Q: What does ML-r2SCAN with HSE06 band edges give for the Ni$_{2}$Si/H-terminated diamond(111) interface (remark: this method failed a lab check)?
A: The Schottky barrier Φ$_{n}$ is 4.8 eV.

Task: estimate the ML-r2SCAN with HSE06 band edges result for Fe3Si on AlGaSb2(001) (remark: this method failed a lab check).
Answer: Schottky barrier Φ$_{n}$ 0.5 eV